ML estimates for real and hypothetical materials (not calculations).

CaAg4Pb3Br12 [Imm2, #44] was studied in ML-r2SCAN+rVV10, where its static dielectric constant equals 19.8.

Within ML-r2SCAN, AgIr(SO4)2 [C2/m] is found to have a static dielectric constant of 7.5.

Within ML-r2SCAN, Mg2VN3 [C2/m, #12] is found to have a static dielectric constant of 95.

Within ML-r2SCAN, TiGeF6 [R3, #146] is found to have a static dielectric constant of 14.1.

Within ML-HSE06, NiTi3O7 [Cc, #9] is found to have a static dielectric constant of 39.5.

RaSrZn2F8 [I-4, #82] was studied in ML-r2SCAN, where its static dielectric constant equals 11.1.

FeTh2S5 [C2/c] was studied in ML-r2SCAN+U and HSE06, where its static dielectric constant equals 22.0.

Ta6V6NiO19 [P-3m1, #164] was studied in ML-r2SCAN+U and HSE06, where its static dielectric constant equals 14.5.